Ba₉Sb₂Se₁₄Si₃Te₄ in No. 9 / ML-r2SCAN+rVV10 and r2SCAN / α_h: 4.0
CaCl₄Rb₂ in No. 139 / ML-r2SCAN / α_h: 15.4
CFO₃Rb₃ in No. 167 / ML-r2SCAN / α_h: 17.1
CaAs2Cl8 in C2/m / ML-r2SCAN+rVV10 and r2SCAN / α_h: 5.8
CaFO₄VZn in No. 15 / ML-r2SCAN / α_h: 6.2
pyrochlore thulium stannate / ML-r2SCAN / α_h: 4.0
La₂MgO₆Zr in No. 8 / ML-r2SCAN / α_h: 4.4
AlMg₃O₆Rh in No. 167 / ML-r2SCAN / α_h: 4.2
KGaS3 in P21/c / ML-r2SCAN / α_h: 5.4
MgVSe2 in R-3m / ML-r2SCAN+rVV10 and r2SCAN / α_h: 1.82
Cl₁₄Cs₄PdPtSn₂ in No. 5 / ML-r2SCAN+rVV10 and r2SCAN / α_h: 8.4
La2O2Se in P-3m1 / ML-r2SCAN / α_h: 2.49
Lu₂S₅SeY₂ in No. 164 / ML-r2SCAN+rVV10 and r2SCAN / α_h: 1.70
F₇HfLa in No. 4 / ML-r2SCAN / α_h: 21.0
B₆Ba₂O₁₂Sr in No. 167 / ML-r2SCAN / α_h: 8.6
AlIn₂P₃ in No. 119 / ML-r2SCAN+rVV10 and r2SCAN / α_h: 0.33